A fitted model's guesses for materials that may not exist (not simulated directly)

| formula | space group | theory | hydrostatic bulk modulus [GPa] |
|---|---|---|---|
| YGa20Fe3Pd15Au2 | R-3 | ML-r2SCAN | 130 |
| rhombohedral Ca₄Ru₂WTe₁₂ (calcium ruthenium tungsten telluride) | #160 | ML-r2SCAN | 36 |
| hexagonal CeCuGe (cerium copper germanide) | #194 | ML-r2SCAN | 76 |
| orthorhombic intermetallic La₂Co₃ | #64 | ML-r2SCAN | 66 |